Calculated results with some random noise added

## MgO (Fm-3m), N interstitial in charge state +1, rock-salt, unpaired electrons: 2
approximate r2SCAN results
energy barrier for diffusion (excluding formation) (in all three dimensions): 2.21 eV

## quartz-type GeO2, F on O's site
approximate HSE06 results
transition level above valence band (+1/-1): 3.94 eV